# Estimates from a network trained on simulations for possibly hypothetical materials (not simulated directly)

- amorphous As-Te-Sb (35 at.% Te and 23 at.% Sb, balance As): ML-r2SCAN+D3 (remark: a learned potential made the glass) form. energy 0.1 eV atom⁻¹
- amorphous Se-Sb-S-Ge (24 at.% Sb, 8 at.% S and 7 at.% Ge, balance Se): ML-r2SCAN+D3 (remark: a learned potential made the glass) form. energy -0.1 eV atom⁻¹